crystal, space group, case, theory, result
Tb4Nd2O9, #10, temperature: 300 K, ML-r²SCAN, isotopically pure lattice thermal conductivity 2.45 W/(m K)
CoPO4, P21/c, at 300 K, ML-r²SCAN, isotopically pure lattice thermal conductivity 2.84 W/(m K)
Cu3La3Sb4, #220, -, ML-r²SCAN, mean lattice thermal conductivity with one isotope of each element at 300 K by the Boltzmann equation in r2SCAN 2.52 W/(m K)
Ag5Mn5P6C4O35, #121, temperature: 300 K, ML-r²SCAN+U, isotopically pure lattice thermal conductivity 1.31 W/(m K)
Al2Bi2Te4Se, P-3m1, -, ML-r²SCAN+rVV10, mean lattice thermal conductivity with one isotope of each element at 300 K by the Boltzmann equation in r2SCAN 2.25 W/(m K)
In2SrSe2Te2, #66, temperature: 300 K, ML-r²SCAN+rVV10, isotopically pure lattice thermal conductivity 1.30 W/(m K)
ReDy3O7, #20, temperature: 300 K, ML-r²SCAN, isotopically pure lattice thermal conductivity 2.89 W/(m K)
Cd5S6O4, #141, -, ML-r²SCAN+rVV10, mean lattice thermal conductivity with one isotope of each element at 300 K by the Boltzmann equation in r2SCAN 1.19 W/(m K)
CuMg3Hf2KSe8, #5, temperature: 300 K, ML-r²SCAN, isotopically pure lattice thermal conductivity 1.19 W/(m K)
In2AlCrS6, C2/c, at 300 K, ML-r²SCAN, isotopically pure lattice thermal conductivity 3.8 W/(m K)
SrPtF6, R-3, at 300 K, ML-r²SCAN, isotopically pure lattice thermal conductivity 1.08 W/(m K)
Mn7Sc16Te2S29, #119, temperature: 300 K, ML-r²SCAN, isotopically pure lattice thermal conductivity 4.2 W/(m K)
ScHfSbO6, P42nm, temperature: 300, ML-r²SCAN, mean lattice thermal conductivity with one isotope of each element at 300 K by the Boltzmann equation in r2SCAN 16.8 W/(m K)
SnInBr3, #6, -, ML-r²SCAN+rVV10, mean lattice thermal conductivity with one isotope of each element at 300 K by the Boltzmann equation in r2SCAN 0.35 W/(m K)
AlHgKTe3, #14, temperature: 300, ML-r²SCAN, mean lattice thermal conductivity with one isotope of each element at 300 K by the Boltzmann equation in r2SCAN 0.309 W/(m K)
PbAs2Te4, #11, temperature: 300 K, ML-r²SCAN+rVV10, isotopically pure lattice thermal conductivity 0.67 W/(m K)
Nd24C2O35, #143, temperature: 300 K, ML-r²SCAN, isotopically pure lattice thermal conductivity 2.04 W/(m K)
Cd3PI2Cl, #6, temperature: 300 K, ML-r²SCAN+rVV10, isotopically pure lattice thermal conductivity 0.50 W/(m K)
C16H16Cl2O2Sn, #9, temperature: 300 K, ML-r²SCAN+rVV10, isotopically pure lattice thermal conductivity 0.95 W/(m K)
Sn2Al7GeSiSb7, #156, -, ML-r²SCAN+rVV10, mean lattice thermal conductivity with one isotope of each element at 300 K by the Boltzmann equation in r2SCAN 40 W/(m K)
TiCd2O4, #62, temperature: 300 K, ML-r²SCAN, isotopically pure lattice thermal conductivity 3.9 W/(m K)
SnS, Pnma, at 300 K, ML-r²SCAN+rVV10, isotopically pure lattice thermal conductivity 2.50 W/(m K)
MgV2Co3Sb3, Cc, -, ML-r²SCAN, mean lattice thermal conductivity with one isotope of each element at 300 K by the Boltzmann equation in r2SCAN 10.0 W/(m K)
Y4Cu6MnS10, P-1, at 300 K, ML-r²SCAN, isotopically pure lattice thermal conductivity 0.97 W/(m K)